Estimated by a model fitted to DFT

compound & space group & system & theory & remark & result \\
\hline
InGaZnO4 & P2/m & Na on Zn's site next to Sr on Zn's site, an ordered alloy & ML-estimated HSE06 & shallow levels aren't counted & ε(+1/0) − E_V 0.31 eV \\
zinc-blende ZnS & - & first-neighbour pair formed by the C interstitial and a single In atom replacing Zn & ML-estimated HSE06 & - & defect-pair binding energy for In_Zn(+1) + C_i(+2) → In_Zn–C_i(+3) -0.92 eV \\
rutile SnO2 & - & interstitially diffusing Fe carrying total charge +3 & ML-estimated r2SCAN & - & diffusion barrier 0.54 eV \\
wurtzite GaN & - & N substituting for Ga adjacent to an extra Co atom between lattice sites & estimated HSE06 & shallow levels aren't counted & E_C − ε(+3/+2) 2.51 eV \\